Within ML-r2SCAN meta-GGA, Ag3Zn2MgY4 [I-4m2] is found to have an estimated band gap of 0.00 eV.
Within ML-r2SCAN+U+rVV10, TiAs4F18 [P21/c] is found to have an estimated band gap of 4.23 eV.
Ni2Co3Fe [P-62m] was studied in ML-r2SCAN meta-GGA, where its estimated band gap equals 0.00 eV.
Within ML-r2SCAN meta-GGA, NaLiGe2Cl6 [Pa-3] is found to have an estimated band gap of 4.32 eV.